Surrogate-model predictions

monoclinic HfO2, complex formed by a substitutional Se impurity at the O site and a substitutional Zr impurity at the Hf site | ML-estimated HSE | E_bind for Se(O)^{0} + Zr(Hf)^{-} → (Se(O)-Zr(Hf))^{-} (energy cost of separating the pair) 0.3 eV
SiC in F-43m, Si-vacancy-assisted migration of Si-site Ta, 3C, q=+4 | surrogate HSE | migration barrier 5.27 eV